Surrogate-model predictions

## zinc-blende GaAs, migration of the I interstitial, charge state -1
ML-r²SCAN results
migration barrier: 0.92 eV

## α-quartz SiO₂, Nb_Si–F_O center
surrogate HSE06 results
pairing energy (F_O⁰ + Nb_Si⁰ -> (F_O-Nb_Si)⁰, positive = bound): 2.3 eV